Estimates, from a fitted model

# ML-estimated volume per atom [Å³]; ML-estimated temperature of fusion [kelvin]; ML-estimated bulk modulus K [gigapascals]; ML-estimated shear modulus [GPa]
Li0.88Ta3O0.5Cl3.5: 19.79 1152 51 24.5
Na0.47Bi0.47Ba0.06Ti0.99V0.01O3: 11.96 1448 110 61
Ge₂O: 18.06 903 43.3 26.6
Ho4CdOs: 25.5 1417 72 33.5
BaVZnAs₂O₉: 13.70 1381 66 33.7
P-1 Y0.3Ho1.7Au5F21: 15.34 643 22.3 11.9
La₂₁Fe₈Cu₆.₃Ni₀.₇C₁₂: 21.2 1247 70 27.8
LaCsGeSe₄: 32.1 1249 19.5 11.1